# Estimates from a network trained on simulations for materials that may not exist

Crystal & Symmetry & Case & Theory & Remark & Result \\
\hline
GaCu$_2$DySr$_2$O$_7$ (010) surface & Ima2 & - & ML-r2SCAN+D4 & 4f levels left out & ionization energy 5.26 eV \\
SrHf$_2$H$_6$ & P-3m1, #164 & - & ML-DFT-r2SCAN & - & formation energy -0.55 eV/atom \\
InGaP (81.25% In)/In$_{0.375}$Al$_{0.5}$Ga$_{0.125}$As$_{0.875}$P$_{0.125}$, (001) orientation, at the in-plane lattice constant of InAs & - & - & ML-HSE06+SOC & this method failed a lab check & hole barrier from the first layer into the second -0.10 eV \\
Fr$_2$AgYb$_3$F$_{12}$ & R-3m, #166 & - & ML-r2SCAN+U & - & formation energy -3.58 eV/atom \\
HoV$_2$B$_2$ & I4/mmm, #139 & - & ML-DFT-r2SCAN & - & shear modulus 90 GPa \\
CaGeN$_2$ & P4/mcc, #124 & T = 300 K & ML-DFT-r2SCAN & - & isotopically pure lattice thermal conductivity 5.3 W/(m K) \\
amorphous Si$_{42}$As$_{17}$Te$_{41}$ & - & - & ML-r2SCAN+rVV10 & a learned potential made the glass & density 4.19 g/cm³ \\
Sn & I41/amd & dilute Zn solute & ML-DFT-r2SCAN & - & heat of solution from its element 0.35 eV \\
Tl$_{32}$Sb$_{31}$S & P-43m, #215 & - & ML-r2SCAN+rVV10 & - & bulk modulus 36.9 GPa \\
CaPdGeO5 & C2/c & neutral Ca vacancy, Ca-rich & ML-DFT-r2SCAN & - & formation energy 9.52 eV \\
AcAgO$_2$ & R-3m, #166 & - & ML-r2SCAN, quasi-harmonic to first order & - & mean linear thermal expansion at 300 K by r2SCAN 2.7 10⁻⁶/K \\
ZrTa on amorphous Al2O3 & - & - & ML-DFT-r2SCAN & a learned potential made the glass & unrelaxed work of separation 3.49 J/m² \\
ScHf$_2$NbNi$_8$ & R3m, #160 & - & ML-DFT-r2SCAN & - & shear modulus 88 GPa \\
Ti$_2$N/Ga$_2$AsP (110) & - & - & ML-r2SCAN with HSE06 band edges & this method failed a lab check & electron barrier 0.97 eV \\
Mg$_4$AuIn$_3$ & P4/mmm, #123 & - & ML-DFT-r2SCAN & - & estimated band gap 0.00 eV \\
β-Al1.25Ga0.75O3/β-In0.25Ga1.75O3 on β-Al0.75In0.25GaO3(010) & - & - & an ML model of a dielectric-dependent hybrid+SOC & this method failed a lab check & electron barrier from the first layer into the second -1.53 eV \\
AgOs gate electrode on amorphous HfO$_2$ & - & - & ML-DFT-r2SCAN & a learned potential made the glass; this method failed a lab check & effective work function 4.00 eV \\
Zr$_3$N$_2$O & P3, #143 & - & ML-DFT-r2SCAN & - & phonon-limited resistivity at 300 K 52 μΩ cm \\
LaCdP$_2$(001) surface & P4/nmm, #129 & - & ML-r2SCAN+rVV10 & - & surface energy 0.88 J/m2 \\
Rh$_3$Se$_8$/diamond (001) & - & - & ML-r2SCAN with HSE06 band edges & this method failed a lab check & electron barrier 3.95 eV \\
PbNbO$_4$F & P222$_1$, #17 & - & ML-DFT-r2SCAN & without LO-TO splitting & highest zone-center phonon frequency 887 cm-1 \\
CaSc2HgGeSe6 & P63/m & - & ML-DFT-r2SCAN & - & hole mass 0.89 m_e \\
La$_3$Fe$_5$GeO$_{14}$ & P3, #143 & - & ML-DFT-HSE06 & - & electronic permittivity 4.65 \\
Sn4SbAsSe2 & P2/m & (010) surface & ML-r2SCAN+rVV10 & - & surface energy 0.44 J/m2 \\
Pb$_2$CuScO$_4$(100) surface & P4/mmm, #123 & - & ML-r2SCAN+U+rVV10 & - & surface energy 0.78 J/m2 \\
Th$_2$Se$_5$ & Pbcn, #60 & Se-site Br (BrSe) & ML-DFT-HSE06 & further charges may be stable & transition level above valence band (+1/0) 1.37 eV \\
Li$_{32}$AlHf$_{15}$N$_{31}$ & Cm, #8 & neutral N vacancy (VN), μ_N at the N-rich limit & ML-DFT-r2SCAN & - & formation energy 4.51 eV \\
NaPaP$_2$ & R-3m, #166 & - & ML-DFT-HSE06 & - & estimated band gap 1.90 eV \\
Pb$_2$Cu$_9$O$_8$ & P-1, #2 & - & ML-r2SCAN+U & - & estimated band gap 0.88 eV \\
amorphous Si$_{0.61}$Hf$_{0.23}$B$_{0.16}$O$_{0.787}$N$_{0.756}$ & - & - & ML-r2SCAN+rVV10 & a learned potential made the glass & Young's modulus 133 GPa \\
rhombohedral Al$_2$O$_3$ (11-23) on top of tetragonal BaTiO$_3$ (100) & - & - & ML-r2SCAN+rVV10 & this method failed a lab check & work of separation 2.24 J/m² \\
Sr$_7$Hf(BO$_3$)$_6$(01-12) surface & R-3, #148 & - & ML-DFT-r2SCAN & - & surface energy 0.95 J/m2 \\